orthorhombic Sr4RhTaO8 (space group Cmmm, No. 65), Sm substitutional on Ta (Sm_Ta), in the growth that favours it most / ML-r2SCAN with HSE06 band edges (remark: further charges may be stable) / formation energy E_f of the defect with charge 0 for a Fermi level at the top of the valence band 2.40 eV
orthorhombic AgNiSbS3 (space group P2_12_12_1, No. 19), Zr substitutional on Ag (Zr_Ag), in the growth that favours it most / ML-r2SCAN with HSE06 band edges (remark: further charges may be stable) / formation energy E_f of the defect with charge 0 for a Fermi level at the top of the valence band 3.08 eV